Surrogate-model predictions

Task: estimate the estimated r2SCAN result for Y migration by the interstitial mechanism in GeO2 (space group P42/mnm) (rutile, charge +1).
Answer: migration barrier 0.94 eV